Approximate values: calculated results with some random noise added.

Modelling vacancy-mediated platinum diffusion on the tungsten sublattice in cubic W (Im-3m, No. 229, bcc) with approximate r2SCAN, one finds that the vacancy–solute binding energy (positive values indicate attraction) is about 0.8 eV.
Approximate r2SCAN puts the segregation energy from bulk Si for Cu_i at the Ge/Si(001) heterointerface (1.69 x 10^14 cm^-2) (remark: another sort of site lies lower) at about -0.01 eV.
If approximate r2SCAN is used for Ar migration by the interstitial mechanism in GeO2 (P3121, α-quartz, charge 0), the resulting activation barrier for 3D migration (upper bound) is about 1.2 eV.
Next is a hydrogen–vacancy defect pair (H_i–V_B) in c-BN, where approximate HSE06 puts the complex binding energy for neutral pair from neutral constituents (> 0 is attractive) at 7.4 eV.
We consider a zinc–gallium defect pair (Zn_Sn–Ga_Sn) in rutile SnO2 (remark: the host may rearrange around Ga_Sn–Zn_Sn(-1)), for which the approximate PBE0 transition level ε(1-/2-) measured from the VBM is about 2.54 eV.
